Neural-network predictions for known or invented materials:

[ML-r2SCAN+rVV10] Ag2Sn3Te4 (space group C2/m): predicted energy band gap = 0.21 eV
[ML-DFT (r2SCAN)] InRhMg₃ (space group Cmcm): ρ(300 K) = 17.9 μΩ-cm
[ML-DFT (r2SCAN)] melt-quenched amorphous Hf₀.₆₄Si₀.₃₆O₀.₈N₀.₈ (remark: a learned potential made the glass): dielectric constant κ (static) = 17.3
[ML-r2SCAN+U] Sr3Cr(BO3)3 (space group R-3): CBM effective mass = 9.6 m_0
[ML-HSE06+SOC] Al₀.₁₂₅Ga₀.₈₇₅As/In₀.₃₇₅Ga₀.₆₂₅As on GaAs(110) (remark: this method failed a lab check): conduction-band offset (In₀.₃₇₅Ga₀.₆₂₅As minus Al₀.₁₂₅Ga₀.₈₇₅As) = -0.34 eV
[ML-r2SCAN+rVV10] Pb(111)/single-layer Bi₂Te₃ contact: ideal work of separation (unrelaxed) = 0.43 J m-2
[ML-DFT (r2SCAN)] ScAlTe2Rh2O12 (space group P321) (remark: without LO-TO splitting): ω_max(Γ) = 758 cm^-1
[ML-hybrid DFT (HSE06)] Cu₃Ti₃Sb₄ (space group Cmcm): predicted energy band gap = 0.00 eV
[ML-r2SCAN with hybrid band edges] Ge₀.₅Ti₀.₅O₁.₂₂N₀.₅₂/4H-SiC insulator-semiconductor interface (remark: a learned potential made the glass; this method failed a lab check): conduction-edge offset (Ge₀.₅Ti₀.₅O₁.₂₂N₀.₅₂ minus 4H-SiC) = -0.18 eV
[an ML model of an optimally tuned hybrid with spin-orbit coupling] LuYI₆ (space group R3): predicted energy band gap = 4.67 eV
[ML-DFT (r2SCAN)] SnSc₂ (space group P4/nmm), neutral tin vacancy, μ_Sn at the Sn-rich limit: defect formation energy = 3.39 eV
[ML-r2SCAN+rVV10] RbCsSiTe₂Se (110) (space group C2/m): ionization potential = 4.31 eV